Wherever a method is named below, the value is a machine-learned estimate of what it would give, not a calculation or measurement. Some random noise has been added.

Turning to ZrSiO4 (I41/amd) containing an extra Al atom between lattice sites and Re occupying one Zr site as nearest neighbours, the estimated HSE06 binding energy (cost of moving the two defects far apart, all species neutral) amounts to about 5.03 eV.
The estimated HSE06 data give the pair dissociation energy (energy needed to split the neutral pair into isolated neutral defects) for the Cr_i defect and the Cl_O substitutional defect side by side in quartz-type GeO2 as about -0.1 eV.
The estimated HSE06 functional places the neutral binding energy (referenced to the two isolated neutral defects, positive if pairing is favoured) for θ-Al2O3 containing one Cu atom in place of a host Al atom and Mo at an interstitial site as nearest neighbours at 7.0 eV.
Applied to a pair of adjacent defects in rutile GeO2 comprising the Zr_i defect and Mo at an interstitial site, estimated HSE06 gives the defect binding energy (pair and separate parts all uncharged, positive means bound) as 0.2 eV.
The predicted pair stabilization energy (energy saved by combining two neutral defects into a neutral complex) for Ba at a site normally held by Mo with an adsorbed Li atom as its nearest neighbour in monolayer MoSe2, using estimated HSE06, is 1.7 eV.
